Surrogate-model predictions

When Au(100) (Fm-3m) on Ta2N(0001) (P-31m) is calculated with estimated r2SCAN+rVV10, the separation work is 4.7 J/m^2.
When SrSb2O6(11-20) (P-31m) on Ag2GeO3(010) (P212121) is calculated with estimated r2SCAN+rVV10, the separation work is 1.45 J/m^2.